Sc<sub>Al</sub> in cubic AlF<sub>3</sub> was studied in ML-r2SCAN with HSE06 band edges (remark: further charges may be stable), where its transition level above valence band (+1/0) equals 1.84 eV.
the InGaAs (18.75% In)/ZnMgSe (50% Zn) heterojunction on a (001) Zn<sub>0.5</sub>Cd<sub>0.5</sub>Se substrate was studied in ML-HSE06 + spin-orbit coupling (remark: this method failed a lab check), where its hole barrier from the first layer into the second equals 1.37 eV.
Within ML-r²SCAN, Bi<sub>3</sub>Co<sub>3</sub>Zn<sub>4</sub>Li<sub>6</sub>Ba<sub>2</sub>O<sub>18</sub> [C2/m] is found to have an estimated band gap of 0.99 eV.
C<sub>10</sub>H<sub>18</sub>O<sub>4</sub>Pb [P-1] was studied in ML-HSE, where its electronic permittivity equals 2.66.